formula & space group & method & estimated E$_{gap}$ [eV] \\
\hline
Al$_3$CoO$_6$ & Ia$\bar{3}$, #206 & ML-HSE06 with spin-orbit coupling & 4.3 \\
Rb3Rh2Cl9 & P63/mmc & ML-HSE06 & 3.1 \\
Al$_{11}$Ni$_2$PPd$_5$Y & Pmmn, #59 & ML-HSE06 & 0.0 \\
CaO$_7$Rh$_3$Sc & P$\bar{1}$, #2 & ML-HSE06 & 3.0 \\
MoO$_6$W & Amm2, #38 & ML-GW (G0W0 from r2SCAN) & 2.9 \\
GaHO$_5$S & P1, #1 & ML-G0W0 with spin-orbit coupling & 7.9 \\
BaGe2CaO6 & C2/c & ML-HSE06 & 5.1 \\
Mg$_3$N$_6$Ti$_2$Zr & C2/m, #12 & ML-HSE06 & 1.6 \\